Surrogate-model predictions

c-silicon, substitutional O paired with substitutional Pt by estimated hybrid DFT (HSE06) -> binding energy (positive if they attract) (O_Si(+1) + Pt_Si(0) → O_Si–Pt_Si(+1)) 1.78 eV
zinc(II) selenide (space group No. 216), diffusion of interstitial Ti, zinc-blende, q = +1 by ML-estimated hybrid DFT (HSE06) -> migration barrier 1.35 eV
stannic oxide (space group No. 136), diffusion of interstitial S, rutile, q = 0 by estimated hybrid DFT (HSE06) -> migration barrier 0.77 eV
germanium-I, substitutional In paired with substitutional Mo by surrogate hybrid DFT (HSE06) -> binding energy (positive if they attract) (In_Ge(-1) + Mo_Ge(+1) → In_Ge–Mo_Ge(0)) 0.62 eV
hexagonal lanthana, Cu interstitial defect paired with a Na interstitial defect by ML-predicted hybrid DFT (HSE06) (remark: shallow levels aren't counted) -> transition level below conduction band (0/-1) 0.05 eV
monoclinic hafnia (space group No. 14), Nb at the Hf position paired with a K interstitial defect by ML-estimated hybrid DFT (HSE06) (remark: shallow levels aren't counted) -> transition level above valence band (+1/0) 4.18 eV
InGaZnO4 (space group P2/m), Ar migration by the interstitial mechanism, ordered crystalline, charge 0 by surrogate DFT (r2SCAN) -> migration barrier 1.02 eV
hexagonal boron nitride, Li interstitial defect paired with a Mn interstitial defect by ML-predicted hybrid DFT (HSE06) (remark: shallow levels aren't counted) -> transition level above valence band (+1/0) 3.92 eV